Approximate values: calculated results with some random noise added.

When a complex of a gallium-for-aluminum substitution and a vacant nitrogen site in AlN is treated with approximate HSE06, the binding energy (neutral defects, positive if bound) is 1.1 eV.
We consider a complex of a magnesium-for-aluminum substitution and a silicon-for-aluminum substitution in corundum (Al2O3), for which the approximate r2SCAN (+/0) CTL above the VBM is about 0.10 eV.
Estimated upper limit on E_mig for 3D diffusion for F_i diffusion in GeO2 (P4_2/mnm, rutile, charge state +1) (approximate r2SCAN): about 1.73 eV.
We consider Mg in place of Ge or Si at the interface of Si0.75Ge0.25 on Si(001) (1.69×10¹⁴ per cm²) (remark: the alloy is an ordered stand-in), for which the approximate r2SCAN segregation energy from bulk Si is about -0.2 eV.
